Surrogate-model predictions

surrogate r2SCAN+rVV10 gives a film of cubic FeRh(100) on rhombohedral GeTe(11-20) (remark: this method failed a lab check: work of separation) a work of separation per unit area of 2.4 J m⁻².
surrogate r2SCAN+rVV10 predicts that a film of cubic ScNi2(111) on tetragonal TiAl(001) has a work of separation per unit area of 4.7 J m⁻².
surrogate r2SCAN+rVV10 gives Fm-3m ScSb(100) on P63/mmc BaNiO3(11-20) (remark: this method failed a lab check: work of separation) a work of separation per unit area of 1.71 J m⁻².
surrogate r2SCAN+rVV10 gives a film of tetragonal In(001) on rhombohedral BaSiF6(11-20) (remark: this method failed a lab check: work of separation) a work of separation per unit area of 0.25 J m⁻².
surrogate r2SCAN+rVV10 gives a film of cubic Cu(100) on orthorhombic AgCuS(010) (remark: this method failed a lab check: work of separation) a work of separation per unit area of 2.08 J m⁻².
surrogate r2SCAN+rVV10 predicts that a film of orthorhombic BiCuS2(001) on orthorhombic KAuO2(010) has a work of separation per unit area of 0.3 J m⁻².
surrogate r2SCAN+rVV10 predicts that Fddd TiSi2(111) on P-3m1 La2O2S(01-11) (remark: this method failed a lab check: work of separation) has a work of separation per unit area of 0.84 J m⁻².
surrogate r2SCAN+rVV10 gives a film of cubic Mo(110) on cubic Nb(110) a work of separation per unit area of 5.02 J m⁻².